# Machine-learning estimates for known or invented materials (not first-principles results)

ML-r2SCAN+rVV10 run on tantalum phosphide (001) (I4₁md)/zinc sulfide (110) (F4̄3m), fit 2 (remark: this method failed a lab check) finished: work of separation = 2.51 J m⁻²
ML-r2SCAN+rVV10 run on zinc tin arsenide (110) (I4̄2d)/aluminum nitride (112̄0) (P6₃mc), fit 2 (remark: this method failed a lab check) finished: work of separation = 1.01 J m⁻²
ML-r2SCAN+rVV10 run on platinum monogermanide (011) (Pnma)/NbRu (101) (P4/mmm), fit 3 (remark: this method failed a lab check) finished: work of separation = 3.09 J m⁻²
ML-r2SCAN+rVV10 run on barium telluride (100) (Fm3̄m)/zirconia (110) (Fm3̄m) (remark: this method failed a lab check) finished: work of separation = 0.73 J m⁻²
ML-r2SCAN+rVV10 run on neodymium (0001) (P6₃/mmc)/BaZrN₂ (001) (P4/nmm) (remark: this method failed a lab check) finished: work of separation = 1.19 J m⁻²
ML-r2SCAN+rVV10 run on bismuth oxyselenide (112) (I4/mmm)/RuWO₅ (010) (Pnma) (remark: this method failed a lab check) finished: work of separation = 0.86 J m⁻²
ML-r2SCAN+rVV10 run on yttrium disilicide (112̄0) (P6/mmm)/zirconium molybdate (201̄) (C2/c) (remark: this method failed a lab check) finished: work of separation = 1.20 J m⁻²
ML-r2SCAN+rVV10 run on rhodium silicide (100) (P2₁3)/lithium iodide (100) (Fm3̄m) (remark: this method failed a lab check) finished: work of separation = 0.50 J m⁻²
ML-r2SCAN+rVV10 run on niobium monoboride (001) (Cmcm)/Re₇B₃ (112̄0) (P6₃mc) (remark: this method failed a lab check) finished: work of separation = 5.73 J m⁻²
ML-r2SCAN+rVV10 run on tellurium dioxide (101) (P4₁2₁2)/indium tantalate (010) (P2/c) (remark: this method failed a lab check) finished: work of separation = 0.82 J m⁻²
ML-r2SCAN+rVV10 run on I4/mmm In(001) on P212121 BeO2H2(101) (remark: this method failed a lab check) finished: work of separation = 0.27 J m⁻²
ML-r2SCAN+rVV10 run on potassium iodide (100) (Fm3̄m)/zinc telluride (110) (F4̄3m) (remark: this method failed a lab check) finished: work of separation = 0.16 J m⁻²
ML-r2SCAN+rVV10 run on diplatinum silicide (100) (I4/mmm)/Si₃Ge (112) (P4̄m2) [diamond structure (110)] (remark: this method failed a lab check) finished: work of separation = 2.85 J m⁻²
ML-r2SCAN+rVV10 run on lithium orthotantalate (001) (C2/c)/cadmium sulfide (110) (F4̄3m) (remark: this method failed a lab check) finished: work of separation = 0.50 J m⁻²
ML-r2SCAN+rVV10 run on rhodium monotelluride (101̄0) (P6₃/mmc)/HoMg (110) (Pm3̄m) (remark: this method failed a lab check) finished: work of separation = 2.64 J m⁻²
ML-r2SCAN+rVV10 run on Pm-3m PbTiO3(110) on P42/mnm SnO2(110), fit 2 (remark: this method failed a lab check) finished: work of separation = 1.64 J m⁻²
ML-r2SCAN+rVV10 run on barium orthostannate (001) (I4/mmm)/aluminum antimonide (110) (F4̄3m) (remark: this method failed a lab check) finished: work of separation = 0.62 J m⁻²
ML-r2SCAN+rVV10 run on chromium aluminum carbide (0001) (P6₃/mmc)/tantalum nitride (112̄0) (P6̄m2) (remark: this method failed a lab check) finished: work of separation = 4.80 J m⁻²
ML-r2SCAN+rVV10 run on hafnium oxide (010) (Pbca)/MgSe₂ (100) (Pa3̄) (remark: this method failed a lab check) finished: work of separation = 1.19 J m⁻²
ML-r2SCAN+rVV10 run on Cmc21 SrBi2Ta2O9(100) on P63/mmc Ru2B3(10-12) (remark: this method failed a lab check) finished: work of separation = 2.50 J m⁻²
ML-r2SCAN+rVV10 run on P42/nmc Zn3P2(101) on Pm-3m HfRu(111) (remark: this method failed a lab check) finished: work of separation = 3.31 J m⁻²
ML-r2SCAN+rVV10 run on P21/c XeF4(10-2) on P63/mmc Mg3BN3(10-10) (remark: this method failed a lab check) finished: work of separation = 2.38 J m⁻²
ML-r2SCAN+rVV10 run on R-3m GaGeTe(0001) on Ia-3 Lu2O3(110) (remark: this method failed a lab check) finished: work of separation = 0.40 J m⁻²
ML-r2SCAN+rVV10 run on CdZnTe₂ (100) (P4̄m2) [zincblende (110)]/BaMg₂Bi₂ (101̄1) (P3̄m1) (remark: this method failed a lab check) finished: work of separation = 0.42 J m⁻²
ML-r2SCAN+rVV10 run on molybdenum ditelluride (001) (P2₁/m)/zinc sulfide (110) (F4̄3m) (remark: this method failed a lab check) finished: work of separation = 0.27 J m⁻²
ML-r2SCAN+rVV10 run on YMg (111) (Pm3̄m)/bismuth indate (100) (Pna2₁) (remark: this method failed a lab check) finished: work of separation = 4.15 J m⁻²
ML-r2SCAN+rVV10 run on germanium telluride (112̄0) (R3m)/silver aluminum selenide (110) (I4̄2d) (remark: this method failed a lab check) finished: work of separation = 0.47 J m⁻²
ML-r2SCAN+rVV10 run on beryllium sulfide (110) (F4̄3m)/Fe₃Al₂Si₄ (010) (Cmcm) (remark: this method failed a lab check) finished: work of separation = 1.26 J m⁻²
ML-r2SCAN+rVV10 run on CaCd₂As₂ (0001) (P3̄m1)/copper indium diselenide (101) (I4̄2d) (remark: this method failed a lab check) finished: work of separation = 0.62 J m⁻²
ML-r2SCAN+rVV10 run on gallium antimonide (110) (F4̄3m)/TmNiSb (110) (F4̄3m) (remark: this method failed a lab check) finished: work of separation = 1.93 J m⁻²
ML-r2SCAN+rVV10 run on Fm-3m Cu(100) on Cmcm TiSi2(010) (remark: this method failed a lab check) finished: work of separation = 3.33 J m⁻²
ML-r2SCAN+rVV10 run on P63/mmc Zr(0001) on Fm-3m Rh(110) (remark: this method failed a lab check) finished: work of separation = 5.73 J m⁻²